Rough figures, taken from calculations and perturbed at random

We ran approximate r2SCAN on V(As)-mediated P(As) diffusion in zinc-blende boron monoarsenide (1- charge state, unpaired electrons: 2) (remark: In r2SCAN the search met a form with two or more host atoms on other elements' sites, 4.1 eV under the path's top) and found that its 3D migration barrier is 6.46 eV.